Estimates, from a fitted model

# ML-estimated band gap [electron-volts]; ML-estimated volume per atom [Å³]
Sn0.11Ge0.89Se 1.07 24
Bi3Ca6Nb5O25Sr2 3.21 13.7
LaBi0.7Sb0.3Se2O 0.74 24
GdSi3N5 4.49 11.4
K0.95GaTl0.05O3 3.48 15.4
tetragonal KAlTe2 (space group I-42d) 2.74 33
Ba2SmAlTe5 1.42 35
BaCeAs2 0.68 30